All results below come from a machine-learned surrogate that estimates what the named method would give; none is a calculation or measurement. Some random noise has been added.

Next is an interface between CoSi and SiGe(110) containing an interstitial vanadium atom (remark: an idealized interface), where ML-r2SCAN meta-GGA puts the dopant segregation energy (positive if the dopant prefers the semiconductor interior to every interface site) at about -2.78 eV.
Estimated dopant segregation energy (best interface site relative to the semiconductor interior, negative if the interface is preferred) for one lithium atom in an interstitial position placed at the Hf₂Pd (relaxed from COD 1522586)-on-Si(001) interface (remark: an idealized interface) (ML-r2SCAN meta-GGA): -0.8 eV.
The ML-r2SCAN meta-GGA data give the segregation energy (minimum dopant energy over interface sites minus its energy within the semiconductor) for the YGa₆/Si(111) interface with interstitial vanadium (remark: an idealized interface) as -1.8 eV.
The ML-r2SCAN meta-GGA data give the interface segregation energy (lowest-energy interface site minus semiconductor bulk site) for the carbon interstitial located at the Si(111)/La boundary (remark: an idealized interface) as -2.8 eV.
When the Sb_Si substitutional defect at the interface that Si(111) forms with V₃B₂ (remark: an idealized interface) is treated with ML-r2SCAN meta-GGA, the bulk-to-interface segregation energy is about -1.1 eV.
For the minimum segregation energy (interface minus semiconductor interior, at the most favourable site) for Lu (hcp) on SiGe(110) with an extra titanium atom between lattice sites at the interface (remark: an idealized interface), the ML-r2SCAN meta-GGA value is -2.0 eV.
For the chromium interstitial at an interface site in the Au/Si(110) stack (remark: an idealized interface), we find the ML-r2SCAN meta-GGA segregation energy (final minus initial energy as the dopant leaves the semiconductor interior for the best interface site) to be -1.28 eV.
Checked the ML-r2SCAN meta-GGA dopant segregation energy (positive if the dopant prefers the semiconductor interior to every interface site) for the scandium interstitial where HfW₂ (relaxed from COD 1538989) meets Si(110) (remark: an idealized interface) and got -1.5 eV.
